Within ML-r2SCAN+U, monoclinic SrGa2F6 in C2/m (at 300 K) is found to have a κ_L (isotopically pure) of 1.69 W/(m K).

Within ML-r²SCAN, orthorhombic Cd6SnTe2As6 in Pnnm (temperature: 300) is found to have a lattice contribution to the thermal conductivity at room temperature (directional average, single isotope per element, r2SCAN + BTE) of 1.17 W/(m K).

tetragonal LiGaAs in I4/mmm was studied in ML-r²SCAN, where its lattice contribution to the thermal conductivity at room temperature (directional average, single isotope per element, r2SCAN + BTE) equals 4.4 W/(m K).

Within ML-r²SCAN, monoclinic KLa(O2)2 in C2/m (at 300 K) is found to have a κ_L (isotopically pure) of 3.12 W/(m K).

Within ML-r²SCAN, tetragonal ordered Sn0.25Ge0.25Si0.5 in I-42d (temperature: 300) is found to have a lattice contribution to the thermal conductivity at room temperature (directional average, single isotope per element, r2SCAN + BTE) of 72 W/(m K).

orthorhombic RbSr4Nb2SbO12 in Immm was studied in ML-r²SCAN, where its lattice contribution to the thermal conductivity at room temperature (directional average, single isotope per element, r2SCAN + BTE) equals 2.70 W/(m K).

Within ML-r2SCAN+rVV10, Ca2ZnSb2 in Pnma (temperature: 300) is found to have a lattice contribution to the thermal conductivity at room temperature (directional average, single isotope per element, r2SCAN + BTE) of 1.08 W/(m K).

orthorhombic Cu2BN2Cl in Pnma (at 300 K) was studied in ML-r²SCAN, where its κ_L (isotopically pure) equals 2.98 W/(m K).

trigonal NaAg2B2SbCS5 in P3221 (temperature: 300) was studied in ML-r2SCAN+rVV10, where its lattice contribution to the thermal conductivity at room temperature (directional average, single isotope per element, r2SCAN + BTE) equals 0.66 W/(m K).

Within ML-r²SCAN, Ca2AlPO6 in P21/c (at 300 K) is found to have a κ_L (isotopically pure) of 8.7 W/(m K).

KLiTbLuFe2H12 in P21 (temperature: 300) was studied in ML-r²SCAN, where its lattice contribution to the thermal conductivity at room temperature (directional average, single isotope per element, r2SCAN + BTE) equals 3.4 W/(m K).

Within ML-r2SCAN+rVV10, monoclinic Mg6Hg4Se5S5 in P21/c (at 300 K) is found to have a κ_L (isotopically pure) of 0.80 W/(m K).

monoclinic KSbS2 in Cc (at 300 K) was studied in ML-r2SCAN+rVV10, where its κ_L (isotopically pure) equals 0.79 W/(m K).

tetragonal Be7Cd8ZnSi16As32 in I-4 (temperature: 300) was studied in ML-r²SCAN, where its lattice contribution to the thermal conductivity at room temperature (directional average, single isotope per element, r2SCAN + BTE) equals 13.1 W/(m K).

Within ML-r2SCAN+U, rhombohedral Bi2BAlO6 in R3 (at 300 K) is found to have a κ_L (isotopically pure) of 3.3 W/(m K).

Within ML-r²SCAN, tetragonal Ga2SnSiP4 in I-4 (at 300 K) is found to have a κ_L (isotopically pure) of 20.5 W/(m K).

tetragonal LiCu2PSe4 in I-42m was studied in ML-r2SCAN+rVV10, where its lattice contribution to the thermal conductivity at room temperature (directional average, single isotope per element, r2SCAN + BTE) equals 3.16 W/(m K).

Ca5As2P6 in P3 (temperature: 300) was studied in ML-r2SCAN+rVV10, where its lattice contribution to the thermal conductivity at room temperature (directional average, single isotope per element, r2SCAN + BTE) equals 3.20 W/(m K).

Ag2ZnSiS4 in I-4 (at 300 K) was studied in ML-r²SCAN, where its κ_L (isotopically pure) equals 0.75 W/(m K).

CrSn(AsO4)2 in P21/m (at 300 K) was studied in ML-r2SCAN+U, where its κ_L (isotopically pure) equals 5.4 W/(m K).

Within ML-r2SCAN+rVV10, orthorhombic SrCa2SbN in Cccm is found to have a lattice contribution to the thermal conductivity at room temperature (directional average, single isotope per element, r2SCAN + BTE) of 3.9 W/(m K).

Within ML-r²SCAN, MgScCu3As2S15 in P-43m (at 300 K) is found to have a κ_L (isotopically pure) of 1.07 W/(m K).

Within ML-r²SCAN, LiCa2CoN2 in P42/mnm (at 300 K) is found to have a κ_L (isotopically pure) of 12.9 W/(m K).

Within ML-r²SCAN, BaLa2O4 in Pnma is found to have a lattice contribution to the thermal conductivity at room temperature (directional average, single isotope per element, r2SCAN + BTE) of 2.05 W/(m K).